Estimates, from a fitted model

compound | ML-estimated heat of formation [eV per atom]
Zn2SO4 = -1.66
RhB = -0.43
CrAs2 = -0.22
Sr2NiSeO6 = -2.12
K3TeO4F = -1.97
K5Se2Cl = -1.53
BeN6 = 0.33
K2CeF5 = -3.72
LiClF4 = -1.50
TbH3 = -0.63
NbI4 = -0.53
FeMoF6 = -2.60
Sm2CdO4 = -3.05
Fe4PO13 = -1.38
Cs3HgF5 = -2.48
Rb3Na(WO4)2 (No. 164) = -2.33
Rb3Sm2Au3Br18 = -1.23
SrSiCl6 = -1.99
Na(CuSe)2 = -0.55
HoSBr = -2.30
CeEuF7 = -4.03
YIr2Ga2 = -0.73
AuBi2 = -0.02
Na3H5Ca = -0.38
Mo2Cl3 = -0.95
LiEuGe2N3O5 = -1.57
AlGd3SO9 = -3.23
Sn2Sb2Te5 = -0.24
Eu2Ru3MoS12 = -0.99
GeBMo = -0.32
GdY2Al4 = -0.54
O7Ge2Sc2 = -2.87